Estimates for ideal, clean interfaces

Pnma SrHfO3(010) on I-4 ZnGa2Te4(100); ML-estimated r2SCAN+rVV10; work of separation per unit area 0.45 J m⁻²